Estimated by a model fitted to DFT

Fm-3m NiSi2(110) on I4/mcm Pt3Ge(101) by surrogate r2SCAN+rVV10 -> interfacial work of separation 3.24 J/m²
Ru(0001)/Ca-terminated CaTiO₃(010) by surrogate r2SCAN+rVV10 (remark: this method failed a lab check: a work of adhesion's change between two substrates) -> interfacial work of separation 1.11 J/m²
monoclinic Ir₄Si₅(001) grown on tetragonal ZrSiS(001) by surrogate r2SCAN+rVV10 -> interfacial work of separation 1.09 J/m²
P6/mmm YbSi2(10-11) on Pm-3m AuZn(111) by surrogate r2SCAN+rVV10 -> interfacial work of separation 1.88 J/m²
Pm-3m VIr3(111) on P63/mmc CaIn2P2(0001) by surrogate r2SCAN+rVV10 (remark: this method failed a lab check: work of separation) -> interfacial work of separation 2.72 J/m²
R-3m MoB2(10-11) on Cmcm YSi(001) by surrogate r2SCAN+rVV10 -> interfacial work of separation 2.65 J/m²
cubic ZrB₁₂(100) grown on hexagonal ScB₂(0001) by surrogate r2SCAN+rVV10 -> interfacial work of separation 4.35 J/m²
tetragonal WB(001) grown on rutile CoF₂(100) by surrogate r2SCAN+rVV10 (remark: this method failed a lab check: work of separation) -> interfacial work of separation 1.34 J/m²
Ce(001)/Na₂O(111) by surrogate r2SCAN+rVV10 (remark: this method failed a lab check: a work of adhesion's change between two substrates) -> interfacial work of separation 0.88 J/m²
cubic TaN(100) grown on hexagonal ScB₂(101̄1) by surrogate r2SCAN+rVV10 -> interfacial work of separation 2.97 J/m²
P63/mmc Tm(0001) on R-3 SbI3(0001) by surrogate r2SCAN+rVV10 (remark: this method failed a lab check: work of separation) -> interfacial work of separation 2.02 J/m²
Fm-3m YSe(100) on Fm-3m NaI(100) by surrogate r2SCAN+rVV10 (remark: this method failed a lab check: work of separation) -> interfacial work of separation 0.28 J/m²
rhombohedral CaCN₂(011̄2) grown on orthorhombic KAuO₂(011) by surrogate r2SCAN+rVV10 -> interfacial work of separation 0.54 J/m²
tetragonal CoSn₂(110) grown on tetragonal Hf₂Ge(112) by surrogate r2SCAN+rVV10 -> interfacial work of separation 3.05 J/m²
K(110)/C54-structured TiSi₂(010) by surrogate r2SCAN+rVV10 (remark: this method has passed no lab check, and failed one on pairs that react) -> interfacial work of separation 1.14 J/m²
P-421m BaTe3(100) on I4/mmm Ba2ZnN2(101) by surrogate r2SCAN+rVV10 -> interfacial work of separation 0.45 J/m²
hexagonal PtSn(101̄0) grown on orthorhombic VB(111) by surrogate r2SCAN+rVV10 -> interfacial work of separation 2.16 J/m²
RuAl(110)/AlF₃(101̄0) by surrogate r2SCAN+rVV10 (remark: this method failed a lab check: a work of adhesion's change between two substrates) -> interfacial work of separation 0.98 J/m²
B₂₇-TiB(001) grown on cubic RbAu(110) by surrogate r2SCAN+rVV10 (remark: this method failed a lab check: work of separation) -> interfacial work of separation 1.55 J/m²
Bi(0001) on BaO(110) (rock salt structure) by surrogate r2SCAN+rVV10 (remark: this method failed a lab check: a work of adhesion's change between two substrates) -> interfacial work of separation 0.64 J/m²
TaN(101̄1) [P6̄m2] grown on tetragonal Pr₂O₂Te(101) by surrogate r2SCAN+rVV10 (remark: this method failed a lab check: work of separation) -> interfacial work of separation 2.06 J/m²
K(110)/Na₂O(110) by surrogate r2SCAN+rVV10 (remark: this method failed a lab check: a work of adhesion's change between two substrates) -> interfacial work of separation 0.46 J/m²
CsCl-type NdCd(110) grown on orthorhombic Ru₂Si(001) by surrogate r2SCAN+rVV10 -> interfacial work of separation 3.49 J/m²
α-W(110) grown on orthorhombic MgSiN₂(010) by surrogate r2SCAN+rVV10 (remark: this method failed a lab check: work of separation) -> interfacial work of separation 2.56 J/m²